Properties predicted by machine learning for real and hypothetical materials:

When amorphous Al74Si19Ca7 oxide is calculated with ML-r2SCAN+rVV10 (remark: a learned potential made the glass), the tensile modulus is 125 GPa.

We ran ML-r²SCAN on crystalline TaSc/a-HfO2, with 4.5 interfacial O atoms per nm² (remark: a learned potential made the glass) and found that its work of adhesion Wad for rigid separation is 3.87 J m⁻².